Formula, Method, Remark, Result
"AlP0.5As0.5/AlSb0.0625P0.9375 heterostructure, coherently strained to (001)-oriented GaAs", ML-HSE06+SOC, this method failed a lab check, valence band offset Ev(AlAs0.5P0.5) − Ev(AlP0.9375Sb0.0625) -0.08 eV
"Ga0.5625In0.4375As/GaSb heterostructure, coherently strained to (110)-oriented InP", ML-HSE06+SOC, this method failed a lab check, valence band offset Ev(In0.4375Ga0.5625As) − Ev(GaSb) -0.86 eV
"Ga0.9375In0.0625As/GaSb0.1875As0.8125 heterostructure, coherently strained to (001)-oriented GaP", ML-HSE06+SOC, this method failed a lab check, valence band offset Ev(In0.0625Ga0.9375As) − Ev(GaAs0.8125Sb0.1875) -0.30 eV
"Sn0.0625Ge0.9375/Ge0.375Si0.625 heterostructure, coherently strained to (001)-oriented Si0.25Ge0.75", ML-HSE06+SOC, this method failed a lab check, valence band offset Ev(Ge0.9375Sn0.0625) − Ev(Si0.625Ge0.375) 0.62 eV
AlP/In0.5Al0.5As0.0625Sb0.9375 on GaAs(001), ML-HSE06+SOC, this method failed a lab check, valence band offset Ev(AlP) − Ev(In0.5Al0.5As0.0625Sb0.9375) -1.85 eV
"InP/MgS0.4375Se0.1875Te0.375 heterostructure, coherently strained to (001)-oriented GaAs", ML-HSE06+SOC, this method failed a lab check, valence band offset Ev(InP) − Ev(MgS0.4375Se0.1875Te0.375) 0.42 eV
Al0.3125Ga0.6875Sb/In0.125Al0.875As0.5Sb0.5 on AlAs0.3125Sb0.6875(001), ML-HSE06+SOC, this method failed a lab check, valence band offset Ev(Al0.3125Ga0.6875Sb) − Ev(In0.125Al0.875As0.5Sb0.5) 0.63 eV
"GaP0.625As0.375/Ga0.3125In0.6875P heterostructure, coherently strained to (001)-oriented MgSe", ML-HSE06+SOC, this method failed a lab check, valence band offset Ev(GaAs0.375P0.625) − Ev(In0.6875Ga0.3125P) 0.34 eV